A fitted model's guesses for materials that may not exist.

| crystal | symmetry | system | method | remark | result |
|---|---|---|---|---|---|
| Sc4BN5 | R-3m, #166 | neutral N monovacancy, N-rich | ML-r²SCAN | - | defect formation energy 2.23 eV |
| amorphous Si72Al15Hf7Zn6 oxide | - | - | ML-r²SCAN | a learned potential made the glass | static dielectric constant 5.10 |